Estimates, from a fitted model

# ML-estimated modulus of rigidity [GPa]; ML-estimated Debye temperature Θ_D [kelvins]; ML-estimated thermal conductivity κ [W/(cm K)]; ML-estimated formation enthalpy [eV/atom]; ML-estimated melting point [K]
Na2Cu0.8Au0.2P | 18.7 286 0.0155 -0.44 980
Fe3Al2Ge3Te12 | 17.5 190 0.0125 -0.29 930
Fe2RhGa | 62 341 0.174 -0.32 1600
cubic TiNiCo [#225] | 72 415 0.128 -0.37 1400
Mg0.99Mn0.01O2H2 | 36.9 576 0.157 -1.92 1000
monoclinic SiS2O6 [#14] | 22.6 396 0.050 -1.77 590
AlTi3ON | 110 633 0.059 -1.75 2200
Ge2PdN2O2 | 50 407 0.140 -0.77 1400
silver hexafluorogermanate (Ag2GeF6) | 11.0 203 0.0111 -2.02 700
La8CaSrSi7 | 31.1 267 0.0122 -0.72 1700
Ir2LiI7 | 9.8 124 0.0086 -0.40 750
Ga2Pr4Sr3O12 | 66 422 0.0215 -3.25 2000
Al2Sm2BaS7 | 29.2 292 0.0082 -2.02 1500
Pt5CoGe | 72 253 0.130 -0.23 1400
AlVCu2 | 58 364 0.226 -0.11 1300
Al2Sm2BaO7 | 99 528 0.0316 -3.63 2000
Ti5SiGa2 | 75 467 0.060 -0.57 1900
CuMn3S7 | 30.6 336 0.0206 -0.67 1100
InSb0.26P0.74 | 29.8 265 0.092 -0.28 1100
YRhGe [Cmcm] | 63 339 0.124 -1.01 1900
orthorhombic AlGeMo [#63] | 100 449 0.092 -0.30 1700
Cr2VNbO8 | 77 562 0.0381 -2.53 1900